# Learned estimates of DFT results for known or invented materials

Compound	Symmetry	Functional	Bulk elastic modulus [GPa]
Al3Au5La2	Ibam	ML-r2SCAN	101
GaAlF4	C2/c	ML-r2SCAN+U	41.1
HfVNi2B2	Pmn21	ML-r2SCAN	242
W4Sc4C7	R3m	ML-PBEsol	255